{"formula": "O8 Ti1 V3", "sg": "No. 8", "xc": "ML-r2SCAN", "formation energy from the elements [eV atom⁻¹]": -2.78}
{"formula": "Ir1 Rh5 Ti1 V1", "sg": "No. 6", "xc": "ML-r2SCAN", "formation energy from the elements [eV atom⁻¹]": -0.54}
{"formula": "B2 C3 Li4", "sg": "No. 123", "xc": "ML-r2SCAN", "formation energy from the elements [eV atom⁻¹]": -0.14}
{"formula": "Mo6 Ti7", "sg": "No. 174", "xc": "ML-r2SCAN", "formation energy from the elements [eV atom⁻¹]": -0.07}